| Compound | Symmetry | Functional | Solar energy absorption of an opaque layer [%] |
|---|---|---|---|
| monoclinic Sr3Ni2Ga4 | No. 12 | ML-r2SCAN | 40.4 |
| tetragonal MoCu | No. 129 | ML-r2SCAN | 37.8 |